Predictions of a model fitted to DFT for known or invented materials:

MgGa2O4 [P21/c], interstitial Mg
functional: ML-r2SCAN with HSE06 band edges
remark: further charges may be stable
(0/+1) defect level above the top of the valence band: 4.52 eV